Machine-learning estimates, not calculations

formula  symmetry  case  functional  remark  result
bixbyite Y2O3  -  nearest-neighbour configuration of the Cd_Y substitutional defect and one Ti atom in place of a host Y atom  ML-HSE06  -  association energy for Cd_Y(-1) + Ti_Y(0) → Cd_Y–Ti_Y(-1) 0.26 eV
zinc-blende SiGe  -  Cr at an interstitial site directly beside substitutional W on the Si site, an ordered alloy  surrogate HSE06  -  binding energy (positive if they attract) (W_Si(0) + Cr_i(0) → W_Si–Cr_i(0)) 0.96 eV
Al2O3  C2/m  +1 state of As on interstitial sites, θ-phase  ML-estimated r2SCAN  -  diffusion barrier 0.43 eV
monoclinic HfO2  P21/c  Cd_Hf-F_i pair  ML-HSE06  shallow levels aren't counted  transition level above valence band (-1/-3) 1.92 eV
zinc-blende InP  -  +2 state of Pt in interstitial configuration  estimated r2SCAN  -  kinetic barrier to long-range diffusion 1.09 eV
hafnon, HfSiO4  -  barium at a silicon site paired with fluorine on the oxygen site  ML-HSE06  -  energy released by the reaction Ba_Si(-1) + F_O(+1) → Ba_Si–F_O(0) 1.9 eV
α-quartz SiO2  -  Te on the O site beside a Sb_Si substitution  surrogate HSE06  shallow levels aren't counted  ε(+3/+2) − E_V 0.29 eV
SrTiO3  I4/mcm  lutetium migration by the interstitial mechanism, tetragonal, charge +3  estimated r2SCAN  -  migration enthalpy 1.94 eV
Ge-I  -  substitutional S on the Ge site adjacent to P on the Ge sublattice  ML-estimated HSE06  shallow levels aren't counted  +1/-1 ionization level above the VBM 0.74 eV
GeO2  P42/mnm  +2 state of Pd in interstitial configuration, rutile  estimated HSE06  -  migration barrier 0.96 eV
c-Si  -  nearest-neighbour pair of a single Ag atom replacing Si and Li at an interstitial site  estimated HSE06  shallow levels aren't counted  energy of the +1/0 transition below the conduction band bottom 0.78 eV
4H-SiC  -  P-on-Si substitution directly beside Bi at a site normally held by C  ML-HSE06  -  binding energy with the Fermi level at the valence band's top -0.37 eV
AlAs  -  Ru_int in charge state 0, zinc-blende  ML-predicted HSE06  -  migration enthalpy 1.1 eV
2H-MoS2  P63/mmc  sodium replacing a molybdenum atom paired with a silicon atom occupying a sulfur site  estimated HSE06  -  energy lowering upon pairing, Na_Mo(-1) + Si_S(0) + 2 h⁺ → Na_Mo–Si_S(+1) 2.37 eV
MgO  Fm-3m  Fe interstitial, q = +3, rock-salt  ML-r2SCAN  -  migration enthalpy 0.88 eV
CuAu-I ordered InGaAs2  -  Cd on Ga's site next to Te on As's site, an ordered alloy  ML-HSE06  -  binding energy (positive if they attract) (between neutral defects) 1.02 eV
HfZrO4  Pc  interstitially diffusing Ca [+2], ordered ferroelectric  ML-predicted HSE06  -  migration barrier 2.1 eV
bixbyite In2O3  -  one Na atom in place of a host In atom immediately neighbouring Be at a site normally held by In  ML-predicted HSE06  shallow levels aren't counted  ε(-2/-3) − E_V 2.22 eV
NiSi  Pnma  Mg(Si) diffusing via V(Si), orthorhombic  surrogate r2SCAN  -  migration barrier 1.96 eV
wurtzite BeO  -  Cu on Be's site next to interstitial Li  estimated HSE06  shallow levels aren't counted  ε(0/-2) measured down from the conduction band edge 1.37 eV
zinc-blende GaAs  -  F on As's site next to Mg on Ga's site  ML-HSE06  -  binding energy (positive if they attract) (F_As(+2) + Mg_Ga(-1) → F_As–Mg_Ga(+1)) 1.55 eV
NiSi2  -  Fe on Si moving with a neighbouring V_Si, fluorite-type  ML-r2SCAN  -  migration energy 1.74 eV
wurtzite AlN  -  C on N's site next to interstitial Mn  ML-predicted HSE06  -  complex binding energy for total charge -1 0.4 eV
TiO2  I41/amd  mobile interstitial Sb with charge +3, anatase  ML-predicted r2SCAN  -  migration barrier 1.43 eV